Machine-learning estimates, not calculations

crystal	functional	remark	work of separation [J/m²]
Cu3VSe4 (110) on top of rhombohedral LaAlO3 (10-14)	estimated r2SCAN+rVV10	-	0.96
Gd2BiO2 (001) on top of V2AlC (0001)	estimated r2SCAN+rVV10	-	3.2
Ta2O5 (100) (B-type pentoxide type) covered by Pt3Sn (111)	estimated r2SCAN+rVV10	this method failed a lab check: a work of adhesion's change between two substrates	0.92
Ni3C (01-12) on top of InI (010)	estimated r2SCAN+rVV10	this method failed a lab check: work of separation	2.07
LuMg (110) on top of Rh2O3 (100)	estimated r2SCAN+rVV10	this method failed a lab check: work of separation	4.95
Nb5Se4 (110) on top of GaF3 (01-12)	estimated r2SCAN+rVV10	this method failed a lab check: work of separation	0.62
F-43m InSb(110) on Pnma CaZrO3(001)	estimated r2SCAN+rVV10	-	0.55
TiGe2 (111) on top of MgPd (100)	estimated r2SCAN+rVV10	-	2.85
Bi2O2Se (112) on top of ZrS2 (0001)	estimated r2SCAN+rVV10	-	0.39
Pm-3m LaSn3(110) on P213 OsSi(110)	estimated r2SCAN+rVV10	this method failed a lab check: work of separation	2.72
YIr2 (111) on top of Rh2P (111)	estimated r2SCAN+rVV10	-	3.09
Ca(001) on B-ended AlB2(0001) (aluminium diboride structure)	estimated r2SCAN+rVV10	this method has passed no lab check, and failed one on pairs that react	2.8